ML estimates for real and hypothetical materials.

Calculations on Li on the Mg site in Mg2CdS3 [No. 9] with ML-r²SCAN+rVV10 with HSE06 band edges (remark: further charges may be stable) yield an acceptor level (-/0) above E_v of 1.0 eV.

With ML-r2SCAN, we obtain for a neutral Ru vacancy defect in La2Ac2RuHg2 [No. 12] (Ru-rich) an E_form of 0.7 eV.

Calculations on Ni on the Zn site in Zn2TeS [No. 8] with ML-HSE06 (remark: further charges may be stable) yield a donor level (0/+) above E_v of 0.0 eV.

With ML-r2SCAN, we obtain for melt-quenched amorphous Pb0.75Y0.25O1.12 (remark: a learned potential made the glass) a static dielectric constant ε_0 of 19.

With ML-HSE06, on the structure from r²SCANh, we obtain for AgHg2GaSe4 [No. 121] an electronic contribution to the relative permittivity at the HSE06 level of 9.

Calculations on Al6Ge7AsRh6 [No. 146] with ML-r2SCAN yield a G of 52 GPa.

Calculations on a dilute Zn impurity in bismuth (Bi) [No. 166] with ML-r²SCAN+rVV10 yield an enthalpy of dissolution of the solute from its elemental form of 0.9 eV.

Calculations on melt-quenched amorphous aluminum silicon yttrium hafnium oxynitride (Al0.42Si0.21Y0.2Hf0.17O0.863N0.552) with ML-r2SCAN (remark: a learned potential made the glass) yield a static dielectric constant ε_0 of 13.

Calculations on melt-quenched amorphous Sn0.41Al0.25Zn0.18W0.16O1.86 with ML-r²SCAN with HSE06's shift (remark: a learned potential made the glass; this method failed a lab check) yield a predicted Tauc gap energy E_T of 3.6 eV.

Calculations on melt-quenched amorphous YAlOx (Y:Al = 84:16) with ML-r2SCAN (remark: a learned potential made the glass) yield a static dielectric constant ε_0 of 17.

Calculations on the (100) surface of Na2PbMgS4 [I-4] with ML-r²SCAN+rVV10 yield an IP of 6.1 eV.

Calculations on the (001) surface plane of AgCo2ScS4 [No. 121] (from the bulk band edges) with ML-HSE06 yield an IP of 7.1 eV.